Estimates for ideal, clean interfaces

With ML-r2SCAN+rVV10, we obtain for TmMg(100) with a Mg(0001) overlayer a W_sep of 1.71 J/m^2. Calculations on Ga2AsP(100) [zincblende (110)] with a CuS2(100) overlayer with ML-r2SCAN+rVV10 (remark: this method failed a lab check: work of separation) yield a W_sep of 0.7 J/m^2.